Ca3MgO4 in Cmmm, C substituting for O (CO) | ML-HSE (remark: further charges may be stable) | (0/1−) thermodynamic transition level above the valence band edge 3.28 eV
glassy Zr0.78Y0.13Mg0.09O1.85 | ML-r²SCAN (remark: a learned potential made the glass) | static relative permittivity ε_r 22.6
bcc Mo(110)/orthorhombic Sb2S3(100) contact | ML-r²SCAN+rVV10 with HSE06 band edges (remark: this method failed a lab check) | n-type barrier height 0.91 eV
P42/mnm MgF2(100) on I4mm Pb2ZrTiO6(110) [perovskite (100)] | ML-r²SCAN+rVV10 with HSE06 band edges | valence-band edge of MgF2 above that of Pb2ZrTiO6 -4.00 eV